Values estimated by a neural network for materials that may not exist (not simulated directly).

Formula & Method & Remark & Work of adhesion W$_{ad}$ for rigid separation [J/m2] \\
\hline
rhenium monosilicide/zirconia & ML-r²SCAN & a learned potential made the glass & 1.80 \\
BeTa/hafnium silicate & ML-r²SCAN & a learned potential made the glass & 2.22 \\